Estimated by a model fitted to DFT

Ta$_{2}$Te$_{3}$(20-1) (C2/m)/BeAl$_{2}$O$_{4}$(100) (Pnma) junction
functional: estimated r2SCAN+rVV10
remark: this method failed a lab check: work of separation
work of separation W$_{sep}$: 0.5 J/m²

PdCoO$_{2}$(0001) (R-3m)/ZnSnSb$_{2}$(110) (I-42d) junction
functional: estimated r2SCAN+rVV10
remark: this method failed a lab check: work of separation
work of separation W$_{sep}$: 3.01 J/m²

GaN(100) (F-43m)/PrOCl(001) (P4/nmm) junction
functional: estimated r2SCAN+rVV10
work of separation W$_{sep}$: 0.94 J/m²

I41/amd ZrSiO4(100) on Fm-3m Na2O(111)
functional: estimated r2SCAN+rVV10
work of separation W$_{sep}$: 0.5 J/m²